# Predictions of a model fitted to DFT for real and hypothetical materials

With ML-r2SCAN+rVV10, we obtain for the Fe(100)/NaH(100) interface (remark: this method failed a lab check) a work per unit area to separate the interface into two free surfaces of 0.75 J/m².

Calculations on monoclinic LiHoBeP₂ (space group P2/m) with ML-DFT-r2SCAN (remark: 4f levels left out) yield an estimated VBM–CBM gap of 0.33 eV.

Calculations on interstitial P in tetragonal Ho₂VO₄(PO₄) (space group I-4m2) with ML-DFT-HSE06 (remark: further charges may be stable; 4f levels left out) yield a (0/-1) defect level above the top of the valence band of 4.34 eV.

With ML-r2SCAN+rVV10 with HSE06 band edges, we obtain for P63/mmc C(0001) on R-3m RbTmS2(10-14) (remark: this method failed a lab check; 4f levels left out) an n-type Schottky barrier of 2.43 eV.

With ML-r2SCAN with HSE06 band edges, we obtain for interstitial P in hexagonal Na₃P (trisodium phosphide) (space group P6₃/mmc) (in the growth limit that most favours this defect) (remark: further charges may be stable) a defect formation energy E^f for a mid-gap Fermi level of 1.27 eV.

With ML-DFT-r2SCAN, we obtain for IrPtMn (space group I4mm) a shear modulus of elasticity of 116 GPa.

Calculations on tetragonal Fr₇Am₇SbTeSe₂₈(102) surface (space group P-4m2) with ML-r2SCAN+rVV10 yield a surface energy of 0.37 J/m².

Calculations on Rh(111) on a CaTiO₃(100) substrate with ML-r2SCAN+rVV10 with HSE06 band edges yield an n-type Schottky barrier of 0.44 eV.

Calculations on amorphous Hf54Al46 oxynitride with 40% N with ML-r2SCAN+rVV10 (remark: a learned potential made the glass) yield an energy of formation from the elements of -2.67 eV per atom.

Calculations on an Ag-on-Ge antisite defect in orthorhombic Ag₂GeSnS₄ (space group Cmcm) with ML-r2SCAN+rVV10 with HSE06 band edges (remark: further charges may be stable) yield a (0/-1) defect level above the top of the valence band of 0.29 eV.

With ML-r2SCAN+rVV10, we obtain for tetragonal Mg₇Mn₅V₄O₁₆(001) surface (space group P4mm) a surface energy of 1.25 J/m².

Calculations on triclinic H₁₂C₁₄SN₆O (space group P1) with ML-DFT-r2SCAN yield an estimated VBM–CBM gap of 2.40 eV.

Calculations on GaTi4N3 (space group P63/mmc) with ML-r2SCAN, quasi-harmonic to first order yield a r2SCAN-calculated average linear thermal expansivity at T = 300 K of 7.5 ×10⁻⁶ K⁻¹.

Calculations on monolayer phosphorene on MoSi2(110) with ML-r2SCAN+rVV10 yield an unrelaxed W_sep of 1.70 J/m².

Calculations on a-La₂₂.₉Al₁₀.₈Sr₇.₉O₅₈.₄ with ML-DFT-r2SCAN (remark: a learned potential made the glass) yield a total dielectric constant (electronic + ionic) of 19.3.

With ML-r2SCAN+rVV10 with HSE06 band edges, we obtain for Te on the As site in orthorhombic CsAsSe₂ (space group Pbca) (remark: further charges may be stable) a (0/-1) defect level above the top of the valence band of 1.00 eV.

Calculations on a neutral Al vacancy in SiCu5Al2 (space group Pbam) (Al-rich) with ML-DFT-r2SCAN yield a formation energy of 0.75 eV.

Calculations on the interface of In₀.₆₂₅Al₀.₃₇₅As₀.₅Sb₀.₅ with AlAsSb (Sb content 18.75%) on a (001) InAs₀.₁₂₅P₀.₈₇₅ substrate with ML-HSE06+SOC (remark: this method failed a lab check) yield a conduction band offset (second layer relative to the first layer) of 0.04 eV.

Calculations on Ba7SrCa7Si7O30 (space group Cm) with ML-evGW0 yield an estimated VBM–CBM gap of 7.51 eV.

Calculations on a film of TbMg(111) on AlN(11-20) with ML-r2SCAN+rVV10 with HSE06 band edges (remark: this method failed a lab check; 4f levels left out) yield an n-type Schottky barrier of 2.47 eV.

Calculations on monoclinic La₄Rh₄Ge₃ (space group C2/c) with ML-DFT-r2SCAN yield a shear modulus of elasticity of 28.9 GPa.

Calculations on AgCoCr4Se8 (space group F-43m) with ML-DFT-r2SCAN yield an estimated VBM–CBM gap of 0.00 eV.

With an ML model of a dielectric-dependent hybrid+SOC, we obtain for β-Al0.75Ga1.25O3/β-Al0.25In0.25Ga1.5O3 on β-Al0.75Ga1.25O3(−201) (remark: this method failed a lab check) a conduction band offset (second layer relative to the first layer) of -0.54 eV.

With ML-DFT-r2SCAN, we obtain for amorphous SiO2/HfO2 with an oxide layer of 75% Li and 25% Ca (remark: a learned potential made the glass; this method failed a lab check; the HfO2 is largely crystalline) a change in threshold voltage of -0.852 V.